| compound | method | remark | n-type Schottky barrier height [eV] |
|---|---|---|---|
| NiZn on Ge(111) | ML-r2SCAN with HSE06 band edges | this method failed a lab check | 0.6 |
| AuSn contact to β-Ga₂O₃(010) | ML-r2SCAN with HSE06 band edges | this method failed a lab check | 0.8 |
| NbO on Si(110), with segregated Bi | ML-r2SCAN with HSE06 band edges | this method failed a lab check | 0.4 |
| V₃B₂ contact to CdSe(0001) | ML-r2SCAN with HSE06 band edges | this method failed a lab check | -0.5 |
| GdSi₂ contact to GaN(0001) | ML-r2SCAN with HSE06 band edges | this method failed a lab check; 4f levels left out | 0.5 |
| RhTe₂ contact to AlGaSb₂(110) | ML-r2SCAN with HSE06 band edges | this method failed a lab check | 0.5 |
| TiPt₈ contact to 6H-SiC(0001) | ML-r2SCAN with HSE06 band edges | this method failed a lab check | 1.7 |
| Zr6FeAl2 on InAs(001) | ML-r2SCAN with HSE06 band edges | this method failed a lab check | -0.5 |